Crystal & Theory & Remark & Formation energy [eV/atom] \\
\hline
amorphous Ni43Y57 & ML-r2SCAN & a learned potential made the glass & -0.20 \\
amorphous germanium-arsenic-tellurium-selenium (16 at.% Ge, 8 at.% As, 71 at.% Te and 5 at.% Se) & ML-r²SCAN+rVV10 & a learned potential made the glass & 0.07 \\
amorphous Si96Al4 oxynitride with 37% N & ML-r²SCAN+rVV10 & a learned potential made the glass & -2.15 \\
a-Al$_{31}$Sn$_{6.1}$Ta$_{1.1}$O$_{61.7}$ & ML-r²SCAN+rVV10 & a learned potential made the glass & -2.91 \\
a-Si$_{14.2}$Hf$_{9.7}$B$_{7.9}$K$_{5.6}$O$_{62.5}$ & ML-r²SCAN+rVV10 & a learned potential made the glass & -3.04 \\
amorphous Fe72Al18B10 & ML-r2SCAN & a learned potential made the glass & -0.01 \\
amorphous silicon-antimony-selenium-sulfur (7 at.% Si, 36 at.% Sb, 50 at.% Se and 7 at.% S) & ML-r²SCAN+rVV10 & a learned potential made the glass & -0.23 \\
a-Si$_{31.4}$Zn$_{6.9}$O$_{45.7}$N$_{16}$ & ML-r²SCAN+rVV10 & a learned potential made the glass & -2.24 \\
amorphous iron-aluminum-nickel-carbon alloy (72 at.% Fe, 13 at.% Al, 5 at.% Ni and 10 at.% C) & ML-r2SCAN & a learned potential made the glass & 0.08 \\
a-Sn$_{21.2}$In$_{6.2}$W$_{5.2}$O$_{67.4}$ & ML-r²SCAN+rVV10 & a learned potential made the glass & -1.83 \\
a-Si$_{18.7}$Zr$_{12}$Ti$_{2.7}$O$_{66.7}$ & ML-r²SCAN+rVV10 & a learned potential made the glass & -3.21 \\
amorphous Mo80P11Sr9 oxide & ML-r²SCAN+rVV10 & a learned potential made the glass & -2.37 \\
a-Si$_{23.8}$Y$_{8.6}$La$_{6.6}$O$_{42.1}$N$_{18.9}$ & ML-r²SCAN+rVV10 & a learned potential made the glass & -2.71 \\
amorphous Ag12In13Te47Se28 & ML-r²SCAN+rVV10 & a learned potential made the glass & -0.10 \\
amorphous zirconium-copper-aluminum-tantalum alloy (40 at.% Zr, 32 at.% Cu, 18 at.% Al and 10 at.% Ta) & ML-r2SCAN & a learned potential made the glass & -0.12 \\
a-Al$_{16.8}$Hf$_{11.3}$Zr$_{10.9}$O$_{43.9}$N$_{17.1}$ & ML-r²SCAN+rVV10 & a learned potential made the glass & -2.90 \\
amorphous Mg76Si15Ni9 oxynitride with 50% N & ML-r²SCAN+rVV10 & a learned potential made the glass & -1.81 \\
amorphous Te51Zr49 oxide & ML-r²SCAN+rVV10 & a learned potential made the glass & -2.32 \\
amorphous indium-germanium-silicon alloy (69 at.% In, 13 at.% Ge and 18 at.% Si) & ML-r²SCAN+rVV10 & a learned potential made the glass & 0.14 \\
a-Ge$_{15.2}$Sn$_{13.8}$Zn$_{3.4}$Ti$_{2.1}$O$_{65.5}$ & ML-r²SCAN+rVV10 & a learned potential made the glass & -1.78 \\
amorphous gallium-germanium-tellurium-selenium (25 at.% Ga, 26 at.% Ge, 25 at.% Te and 24 at.% Se) & ML-r²SCAN+rVV10 & a learned potential made the glass & -0.23 \\
amorphous La58K21P21 oxide & ML-r²SCAN+rVV10 & a learned potential made the glass & -3.32 \\
amorphous Hf63Lu37 oxide & ML-r²SCAN+rVV10 & a learned potential made the glass & -3.76 \\
amorphous Ti27Se45Te28 & ML-r²SCAN+rVV10 & a learned potential made the glass & -0.70 \\
a-Ca$_{19.6}$Nb$_{17.4}$O$_{63}$ & ML-r²SCAN+rVV10 & a learned potential made the glass & -3.13 \\
a-Al$_{19}$K$_{15.9}$Si$_{7.7}$Ba$_{2.7}$O$_{54.6}$ & ML-r²SCAN+rVV10 & a learned potential made the glass & -2.93 \\
a-Al$_{28.1}$Ca$_{13.8}$Ba$_{7.4}$O$_{25.3}$N$_{25.3}$ & ML-r²SCAN+rVV10 & a learned potential made the glass & -2.19 \\
amorphous germanium-arsenic-tellurium-sulfur (30 at.% Ge, 21 at.% As, 11 at.% Te and 38 at.% S) & ML-r²SCAN+rVV10 & a learned potential made the glass & -0.10 \\
amorphous Si77B13Y10 oxide & ML-r²SCAN+rVV10 & a learned potential made the glass & -2.99 \\
amorphous arsenic-tellurium-selenium (57 at.% As, 24 at.% Te and 19 at.% Se) & ML-r²SCAN+rVV10 & a learned potential made the glass & 0.08 \\
amorphous Ag62Ta25Al13 oxynitride with 14% N & ML-r²SCAN+rVV10 & a learned potential made the glass & -1.72 \\
amorphous aluminum-germanium-carbon-nitrogen (16 at.% Al, 33 at.% Ge, 29 at.% C and 22 at.% N, 2.525 g/cc) & ML-r²SCAN+rVV10 & a learned potential made the glass & -0.21 \\